Surrogate-model predictions

Q: What does surrogate r²SCAN+rVV10 give for tetragonal Ba₂PbO₄(110) deposited on α-Li₃N(10-10)?
A: The work of separation is 1.27 J/m².

Q: What does surrogate r²SCAN+rVV10 give for tetragonal SnO₂(110) deposited on cubic Rb₂O(110)?
A: The work of separation is 1.65 J/m².

Q: What does surrogate r²SCAN+rVV10 give for cubic ThO₂(111) deposited on trigonal MgO₂H₂(0001)?
A: The work of separation is 0.58 J/m².

Task: estimate the surrogate r²SCAN+rVV10 result for orthorhombic BaBr₂(001) deposited on trigonal BaMg₂Sb₂(0001).
Answer: work of separation 0.7 J/m²

Task: estimate the surrogate r²SCAN+rVV10 result for hexagonal V₂AlC(0001) deposited on tetragonal Nb₅Ge₃(101).
Answer: work of separation 4.67 J/m²

Task: estimate the surrogate r²SCAN+rVV10 result for orthorhombic ScSi(001) deposited on tetragonal MnIr(101).
Answer: work of separation 3.32 J/m²

Task: estimate the surrogate r²SCAN+rVV10 result for D019 Ti₃Al(0001) deposited on cubic BaMoO₃(111).
Answer: work of separation 3.22 J/m²

Q: What does surrogate r²SCAN+rVV10 give for monoclinic MoO₂(10-1) deposited on L12 Ni₃Si(111)?
A: The work of separation is 1.73 J/m².